A fitted model's guesses for materials that may not exist:

Nb2W3 [P-1] by ML-DFT-r2SCAN → speed of sound (transverse waves) 2.5 km s⁻¹
O4SiV2 [#51] by ML-HSEsol → average volume per atom 10.1 A^3/atom